Neural-network predictions for materials that may not exist.

crystal, space group, case, theory, remark, result
ScCoPdGa, F-43m, -, ML-DFT (r2SCAN), -, modulus of elasticity in shear 59 GPa
AlAg2Ga2Sr, "Cmmm, no. 65", -, ML-DFT (r2SCAN), -, formation energy from the elements -0.28 eV per atom
Au2BiO4, P2/m, -, ML-DFT (r2SCAN), -, modulus of elasticity in shear 27.3 GPa
Cs2TeO4, "P4122, no. 91", -, ML-DFT (r2SCAN), without LO-TO splitting, maximum zone-center phonon frequency (no LO-TO splitting) 758 1/cm
β-Ga2O3(010) with a Nb3Sb overlayer, -, -, ML-DFT (r2SCAN), -, specific interfacial energy 0.55 J m⁻²
In9Cu2Sr3, "Immm, no. 71", -, ML-DFT (r2SCAN), -, formation energy from the elements -0.38 eV per atom
Pr2NdSn3Se6F3, P21212, (011) surface, ML-r2SCAN+rVV10, -, E_surf 0.54 J m⁻²
Fm-3m MgO(100) on F-43m InSb(100), -, -, ML-r2SCAN+rVV10, this method failed a lab check, work of separation W_sep 0.43 J m⁻²
Hf5NTe3, "C2/m, no. 12", -, ML-DFT (r2SCAN), -, modulus of elasticity in shear 42.5 GPa
"NaSbO3/LaLuO3 heterojunction, coherently strained to (001)-oriented BaSnO3", -, -, an ML model of a dielectric-dependent hybrid+SOC, this method failed a lab check, conduction band lineup (LaLuO3 measured from NaSbO3) 3.95 eV
InAlAs2(001) with a PtSb overlayer, -, -, ML-DFT (r2SCAN), -, specific interfacial energy 0.61 J m⁻²
ZrNCl monolayer/NbC(100), -, -, ML-r2SCAN+rVV10 with HSE06 band edges, this method failed a lab check, Schottky barrier Φ_n 0.06 eV
V2Ni2AgNaO8, "P-1, no. 2", -, ML-r2SCAN+U, -, incompressibility 103 GPa
Ir4Os2Ba2As3P2, "I4/mmm, no. 139", -, ML-DFT (r2SCAN), -, estimated band-gap energy 0.00 eV
InSe monolayer/W(110), -, -, ML-r2SCAN+rVV10 with HSE06 band edges, this method failed a lab check, Schottky barrier Φ_n 1.05 eV
glassy SiO2-ZnO (molar ratio 50:50), -, -, ML-r2SCAN with HSE06's shift, a learned potential made the glass; this method failed a lab check, estimated E_g (Tauc) 4.11 eV
Ca2BaGe3O9, "P4bm, no. 100", -, ML-DFT (r2SCAN), -, modulus of elasticity in shear 42.7 GPa
ABW-type LiZnPO4·H2O (110) surface, -, from the bulk band edges, ML-DFT (r2SCAN), -, VBM depth below vacuum 7.18 eV
Ge(110) with a Mg2La overlayer, -, -, ML-r2SCAN with HSE06 band edges, this method failed a lab check, Schottky barrier Φ_n 0.59 eV
"YAlO3/Sr0.5Ba0.5ZrO3 heterojunction, coherently strained to (001)-oriented LaScO3", -, -, an ML model of a dielectric-dependent hybrid+SOC, this method failed a lab check, valence band lineup (YAlO3 measured from Ba0.5Sr0.5ZrO3) 0.39 eV
Cs2MgBeTeO2, P-3m1, at 300 K, ML-DFT (r2SCAN), -, monoisotopic lattice thermal conductivity 2.17 W m⁻¹ K⁻¹
glassy Hf0.84Mg0.16O0.49N0.9, -, -, ML-r2SCAN+rVV10, a learned potential made the glass, gravimetric density 9.38 g/cm3
Ti3InN, Pm-3m, -, ML-DFT (r2SCAN), -, estimated band-gap energy 0.00 eV
BAs(001) with a V3Rh overlayer, -, -, ML-DFT (r2SCAN), -, specific interfacial energy 1.21 J m⁻²